Crystal; Space group; Method; Remark; Result
Sr2PtZn; P21/m; ML-r2SCAN; -; shear modulus 18 GPa
NbNi3 on GaN(10-10); -; ML-r2SCAN with HSE06 band edges; this method failed a lab check; electron barrier 0.9 eV